Rough figures, taken from calculations and perturbed at random

Crystal & Symmetry & System & Theory & Remark & Result \\
\hline
β-Ga2O3 & - & substitutional S on the O sublattice next to Zr on the Ga site & approximate HSE06 & S_O–Zr_Ga(+5) may not be converged; the host may rearrange around S_O–Zr_Ga(+5); S_O(+4) may not be converged; the host may rearrange around S_O(+4) & binding energy associated with S_O(+4) + Zr_Ga(+1) → S_O–Zr_Ga(+5) -1.69 eV \\
In2O3 & Ia-3 & Fe migration by the vacancy mechanism, bixbyite, on In's site, paired with a vacancy of In, charge -3, unpaired electrons: 5 & approximate r2SCAN & - & migration barrier (in all three dimensions) 1.68 eV \\